{"compound": "trigonal La₂O₃(0001) covered by tetragonal Ta₄N₅(001)", "method": "ML-r2SCAN+rVV10", "remark": "this method failed a lab check", "work of separation [J/m²]": 1.58}
{"compound": "La12AlIr6", "space_group": "R-3", "method": "ML-DFT-r2SCAN", "plasma frequency [eV]": 1.76}